{"formula": "ThMnGe2(101)", "sg": "Pnma, No. 62", "xc": "ML-r²SCAN+rVV10", "surface formation energy [J/m²]": 1.41}